A fitted model's guesses for known or invented materials.

* Au (111) coating on Sn-terminated Zr2SnC (0001) (211 MAX structure): ML-r2SCAN+rVV10 (remark: this method failed a lab check) interface separation energy 2.24 J/m²
* PtSi2O6 (P4_2/mnm), (201) surface plane: ML-r2SCAN meta-GGA surface energy per unit area 1.62 J/m²
* Al3Sc(111) on TaN(10−11) (ε-TaN structure): ML-r2SCAN+rVV10 (remark: this method failed a lab check) interface separation energy 2.73 J/m²
* KHg2B12H14Ir (Cmcm): ML-HSE06 hybrid DFT estimated bandgap energy 2.81 eV
* Ag3In2SbSe6 (P-3m1): ML-r2SCAN meta-GGA estimated bandgap energy 0.00 eV
* FeB4/GaAs (001) Schottky contact: ML-r2SCAN with HSE06 band edges (remark: this method failed a lab check) electron injection barrier 0.61 eV
* Sc3Mg8 (R-3m): ML-r2SCAN meta-GGA modulus of elasticity in shear 29.3 GPa
* Sb2TeSe2 (0001) (R3m)/BaSiO3 (001) (P2_12_12_1) heterointerface: ML-r2SCAN+rVV10 with HSE06 band edges valence band offset ΔEv (positive if lower in the substrate) 1.78 eV
* Pt7Al2Sn (I4/mmm): ML-r2SCAN meta-GGA bulk elastic modulus 213 GPa
* amorphous Se-As-Ge (17 at.% As and 17 at.% Ge, balance Se): ML-r2SCAN+rVV10 (remark: a learned potential made the glass) Young's modulus E 14.0 GPa
* MnAl3Te3As3 (P1), T = 300 K: ML-r2SCAN+rVV10 isotope-pure lattice thermal conductivity (LTC) 8.0 W/(m·K)
* Ti2GaN (0001) (P6_3/mmc)/GdScO3 (001) (Pnma): ML-r2SCAN+rVV10 with HSE06 band edges (remark: this method failed a lab check; 4f levels left out) electron injection barrier 1.83 eV
* Y3ScIn2Cu10 (Amm2): ML-r2SCAN meta-GGA intraband plasma frequency 3.59 eV
* AgScO2 (R-3m), Ag and Sc on each other's sites, charge: 0: ML-r2SCAN meta-GGA formation energy of a close antisite pair 4.98 eV
* RbFeSeS (C2/m), temperature: 300: ML-r2SCAN+rVV10 isotopically pure average lattice thermal conductivity at room temperature (r2SCAN, BTE) 1.32 W/(m·K)
* SrScAl5Cu2Se8O3 (P21/c): ML-r2SCAN meta-GGA modulus of elasticity in shear 25.6 GPa
* C4H4MnN8O2 (P2_1/c): ML-r2SCAN+rVV10 and HSE06 static dielectric constant ε0 5.01
* SrTi0.75Zr0.25O3/Ag0.5K0.5TaO3 heterojunction, coherently strained to (001)-oriented Ca0.5Pb0.5Zr0.5Ge0.5O3: an ML model of a dielectric-dependent hybrid + SOC (remark: this method failed a lab check) conduction band offset ΔEc (positive if lower in the first layer) 0.02 eV
* BeMnSc2O6 (P2_1/c): ML-HSE06 hybrid DFT estimated bandgap energy 3.86 eV
* amorphous Si30.1Sr5.7O60.3N3.8: ML-r2SCAN meta-GGA (remark: a learned potential made the glass) E_form -2.84 eV per atom
* K2FeTe2 (Ibam): ML-HSE06 hybrid DFT ion-clamped dielectric constant 4.68
* amorphous 55.9ZnO-23.7GeO2-7.5Ga2O3-12.9SiO2 (mol%): ML-r2SCAN+rVV10 (remark: a learned potential made the glass) E_form -1.89 eV per atom
* ZrTi5N6 (C2/m), (20-1) surface: ML-r2SCAN meta-GGA WF 2.72 eV
* bcc W, dilute S solute: ML-r2SCAN meta-GGA solution energy relative to the elemental solute 2.77 eV